Properties predicted by machine learning for materials that may not exist (not first-principles results).

Calculations on amorphous GeSiTeS (atomic ratio Ge:Si:Te:S = 18:40:5:37) with ML-r2SCAN+rVV10 (remark: a learned potential made the glass) yield a modulus of elasticity in tension of 42.5 GPa.
Calculations on amorphous TiMgB (atomic ratio Ti:Mg:B = 68:9:23) with ML-r²SCAN (remark: a learned potential made the glass; the modulus is about 15% above a fully relaxed glass's) yield a modulus of elasticity in tension of 119 GPa.
Calculations on amorphous Hf55Sc30Si15 oxide with ML-r2SCAN+rVV10 (remark: a learned potential made the glass) yield a modulus of elasticity in tension of 132 GPa.
Calculations on amorphous Ta24.7La5.4O69.9 with ML-r2SCAN+rVV10 (remark: a learned potential made the glass) yield a modulus of elasticity in tension of 86 GPa.
With ML-r2SCAN+rVV10, we obtain for amorphous Ti92Mo8 oxynitride with 82% N (remark: a learned potential made the glass) a modulus of elasticity in tension of 172 GPa.
Calculations on amorphous Si57P22B21 oxide with ML-r2SCAN+rVV10 (remark: a learned potential made the glass) yield a modulus of elasticity in tension of 52.4 GPa.
With ML-r2SCAN+rVV10, we obtain for amorphous SiTe (atomic ratio Si:Te = 15:85) (remark: a learned potential made the glass) a modulus of elasticity in tension of 17.5 GPa.
With ML-r2SCAN+rVV10, we obtain for amorphous C41H59 at 2.296 g/cm³ (remark: a learned potential made the glass) a modulus of elasticity in tension of 295 GPa.
Calculations on amorphous InSbTe (atomic ratio In:Sb:Te = 20:31:49) with ML-r2SCAN+rVV10 (remark: a learned potential made the glass) yield a modulus of elasticity in tension of 25.2 GPa.
Calculations on amorphous FeHfB (atomic ratio Fe:Hf:B = 68:8:24) with ML-r²SCAN (remark: a learned potential made the glass; the modulus is about 15% above a fully relaxed glass's) yield a modulus of elasticity in tension of 174 GPa.
With ML-r2SCAN+rVV10, we obtain for amorphous Zr80Nb16La4 oxide (remark: a learned potential made the glass) a modulus of elasticity in tension of 128 GPa.
Calculations on amorphous Nb3Ta2 with ML-r²SCAN (remark: a learned potential made the glass; the modulus is about 15% above a fully relaxed glass's) yield a modulus of elasticity in tension of 109 GPa.
Calculations on amorphous Nb71Si23Ti6 oxide with ML-r2SCAN+rVV10 (remark: a learned potential made the glass) yield a modulus of elasticity in tension of 64 GPa.
Calculations on amorphous Nb51Ta24Ga18Si7 oxide with ML-r2SCAN+rVV10 (remark: a learned potential made the glass) yield a modulus of elasticity in tension of 72 GPa.
Calculations on amorphous Ti25.1Nb7.1O67.8 with ML-r2SCAN+rVV10 (remark: a learned potential made the glass) yield a modulus of elasticity in tension of 111 GPa.
With ML-r2SCAN+rVV10, we obtain for amorphous Al19.3Si11B7.6O62.2 (remark: a learned potential made the glass) a modulus of elasticity in tension of 87 GPa.
With ML-r2SCAN+rVV10, we obtain for amorphous Si56Al26Ni14Ti4 oxide (remark: a learned potential made the glass) a modulus of elasticity in tension of 79 GPa.
With ML-r2SCAN+rVV10, we obtain for amorphous GaTeSe (atomic ratio Ga:Te:Se = 30:63:7) (remark: a learned potential made the glass) a modulus of elasticity in tension of 24.8 GPa.
Calculations on amorphous B60Si21Ti16Mn3 oxide with ML-r2SCAN+rVV10 (remark: a learned potential made the glass) yield a modulus of elasticity in tension of 40.7 GPa.
With ML-r2SCAN+rVV10, we obtain for amorphous PbSeS (atomic ratio Pb:Se:S = 26:59:15) (remark: a learned potential made the glass) a modulus of elasticity in tension of 19.0 GPa.
Calculations on amorphous GaGeTeS (atomic ratio Ga:Ge:Te:S = 9:4:60:27) with ML-r2SCAN+rVV10 (remark: a learned potential made the glass) yield a modulus of elasticity in tension of 21.0 GPa.
Calculations on amorphous Si17.1Ta14O69 with ML-r2SCAN+rVV10 (remark: a learned potential made the glass) yield a modulus of elasticity in tension of 72 GPa.
With ML-r2SCAN+rVV10, we obtain for amorphous Hf19.7Si10.7Ti3O66.7 (remark: a learned potential made the glass) a modulus of elasticity in tension of 110 GPa.
With ML-r2SCAN+rVV10, we obtain for amorphous GaSiSe (atomic ratio Ga:Si:Se = 57:18:25) (remark: a learned potential made the glass) a modulus of elasticity in tension of 72 GPa.